Values estimated by a neural network for possibly hypothetical materials:

[ML-r²SCAN] monoclinic In₂BiO₃F₃ (001) surface in No. 13: γ_surf = 0.53 J m-2